A fitted model's guesses for real and hypothetical materials

[ML-DFT (r2SCAN)] Y2SeS2 (Immm): electron effective mass = 0.50 m_e